# ML estimates for possibly hypothetical materials

Within ML-r²SCAN, trigonal RhAgIn$_3$ (space group P3m1) is found to have a predicted band gap of 0.00 eV.
hexagonal CaAuSb (space group P6$_3$/mmc) was studied in ML-r²SCAN, where its predicted band gap equals 0.00 eV.
Within ML-r2SCAN+rVV10, In(101) deposited on SrMoO$_4$(001) (remark: this method failed a lab check) is found to have a work of separation of 0.37 J/m².
Within ML-r²SCAN, a dilute Ac impurity in tetragonal indium (space group I4/mmm) is found to have a heat of solution from its element of -1.50 eV.
Pt(001) deposited on TaSi$_2$(10$\bar{1}$1) was studied in ML-r2SCAN+rVV10 (remark: this method failed a lab check), where its work of separation equals 4.90 J/m².
the AlSb–Hg$_{0.625}$Mg$_{0.375}$Se$_{0.5}$Te$_{0.5}$ heterointerface, (110) orientation, at the in-plane lattice constant of Zn$_{0.75}$Mg$_{0.25}$Te was studied in ML-HSE06 with spin–orbit coupling (remark: this method failed a lab check), where its hole barrier from the first layer into the second equals 0.45 eV.
BaMg2N2 (space group P-3m1) was studied in ML-HSE06, where its predicted band gap equals 2.00 eV.
crystalline Hf3YC4 on amorphous ZrO2 was studied in ML-r²SCAN (remark: a learned potential made the glass), where its unrelaxed work of separation equals 4.18 J/m².
Within ML-r2SCAN+rVV10, bilayer Sn2CSe2 (remark: this method failed a lab check) is found to have a work of separation of 0.316 J/m².
Fe(110) deposited on ZrO2-terminated BaZrO$_3$(001) was studied in ML-r2SCAN+rVV10 with HSE06 band edges, where its electron barrier equals 1.34 eV.
an Y$_3$Si/HfO$_2$ stack was studied in ML-r²SCAN (remark: a learned potential made the glass), where its unrelaxed work of separation equals 3.71 J/m².
trigonal RhPd$_2$Zn$_6$ (space group P$\bar{3}$m1) was studied in ML-r²SCAN, where its predicted band gap equals 0.00 eV.